Values estimated by a neural network for materials that may not exist.

InxGa1−xAs (x = 0.625)/In0.5Al0.1875Ga0.3125As0.8125Sb0.1875 heterojunction, pseudomorphic on InP(001) by ML-HSE06+SOC (remark: this method failed a lab check) → conduction band step from In0.625Ga0.375As to In0.5Al0.1875Ga0.3125As0.8125Sb0.1875 0.30 eV
Mg2RhTaO6 (space group #14) by ML-r2SCAN → conduction-band effective mass 0.95 m0